amorphous Y80Zr14Ta6 oxide by ML-DFT (r2SCAN) (remark: a learned potential made the glass) => static relative permittivity 19.8
bilayer LuOBr by ML-r²SCAN+rVV10 (remark: this method failed a lab check) => work of separation W_sep 0.272 J m⁻²
C4H16Cl4Bi2O2Pd (P21/c) by ML-hybrid DFT (HSE06) => estimated bandgap energy 3.62 eV
amorphous SiO2/HfO2 stack with an oxide layer whose cations are 75% praseodymium and 25% promethium by ML-DFT (r2SCAN) (remark: a learned potential made the glass; this method failed a lab check; the HfO2 is largely crystalline) => gate threshold voltage shift -0.602 V
AlGaSb2(001) covered by V3Rh by ML-r²SCAN with HSE06 band edges (remark: this method failed a lab check) => electron Schottky barrier 0.60 eV
ScPd6Zn5 (Cmmm), pair of Sc_Pd and Pd_Sc antisite defects, charge: 0 by ML-DFT (r2SCAN) => total energy change on exchanging the positions of two nearby atoms 1.44 eV
FeTi2O6 (P42/mnm) by ML-r²SCAN+U => incompressibility 213 GPa
Mn2ZnCoRu2O12 (P-31c) by ML-r²SCAN+U => E_f -1.38 eV atom⁻¹
GaAs1−xSbx (x = 0.75)/InxAl1−xAs (x = 0.0625) (substrate: GaSb(001)) by ML-HSE06 + SOC (remark: this method failed a lab check) => VBO (first layer relative to the second layer) 0.74 eV
Ag(111)/Li-terminated LiAlO2(101) (γ-LiAlO2 structure) by ML-r²SCAN+rVV10 with HSE06 band edges => electron Schottky barrier 3.13 eV
CsGd2Al2Cu3S8 (Cmcm), As on S's site by ML-r²SCAN+rVV10 with HSE06 band edges (remark: further charges may be stable) => (0/-1) defect level above the top of the valence band 0.93 eV
PbZrxTi1−xO3 (x = 0.75)/CaHfO3 (substrate: PbSnO3(001)) by an ML model of a dielectric-dependent hybrid + SOC (remark: this method failed a lab check) => VBO (first layer relative to the second layer) 1.21 eV
Cs2NaLaF6 (Fm-3m) by ML-DFT (r2SCAN) => estimated bandgap energy 7.55 eV
Ba3U2O7 (C2) by ML-r²SCAN+U => effective mass (holes) 3.9 m_0
glassy Ta–Zn–Ti–O (15.7 at.% Ta, 10.2 at.% Zn, 8.2 at.% Ti and 65.9 at.% O) by ML-DFT (r2SCAN) (remark: a learned potential made the glass) => static relative permittivity 20.2
Pb(111)/monolayer Sb2Te3 contact by ML-r²SCAN+rVV10 => unrelaxed work of separation W_sep 0.45 J m⁻²
two-layer TaTe2 slab by ML-r²SCAN+rVV10 (remark: this method failed a lab check) => work of separation W_sep 0.413 J m⁻²
Al22Ga3SnO39 (P2_1/c), O vacancy by ML-r²SCAN with HSE06 band edges (remark: further charges may be stable) => (+1/0) defect level above the top of the valence band 0.86 eV
Zn7AgPd3Au (C2/m) by ML-DFT (r2SCAN) => ħω_p 6.76 eV
NaAgThBr6 (P4_2nm) by ML-r²SCAN+rVV10 => effective mass (holes) 2.67 m_0
ZrNiZn2 (Cmcm) by ML-r²SCAN, quasi-harmonic to first order => r²SCAN orientation-averaged coefficient of linear thermal expansion at 300 K 12.7 ×10⁻⁶ K⁻¹
Na2ZrP2 (P-3m1) by ML-DFT (r2SCAN) => estimated bandgap energy 0.10 eV
BaPtCd(100) slab (F-43m) by an ML model of the study of adsorption in HSE06 (starting from r²SCAN+rVV10's structures) => HSE06 adsorption energy of CO -1.17 eV
Fe2OsO6 (P4_2/mnm) by ML-r²SCAN+U => E_f -1.42 eV atom⁻¹